Properties predicted by machine learning for materials that may not exist (not calculations):

Ba₈In₂Mg (space group Immm); ML-r²SCAN; stiffness coefficient c12: 8 GPa
Ir₂ScSn₂ (space group Pmmn); ML-r2SCAN+rVV10; stiffness coefficient c12: 108 GPa
AgCa₂Zn₆ (space group P3̄m1); ML-r²SCAN; stiffness coefficient c12: 45 GPa
AsSbSnSr₂ (space group P2₁/m); ML-r2SCAN+rVV10; stiffness coefficient c12: 25 GPa
Ba₂MnPd₃Sn₄ (space group P4̄m2); ML-r2SCAN+rVV10; stiffness coefficient c12: 39 GPa
CeP₂Rh₂ (space group P4/nmm); ML-r²SCAN; stiffness coefficient c12: 108 GPa
Al₄FeNiSn₂ (space group Amm2); ML-r²SCAN; stiffness coefficient c12: 68 GPa
Cu3Rh4Bi (space group I4/mmm); ML-r²SCAN; stiffness coefficient c12: 114 GPa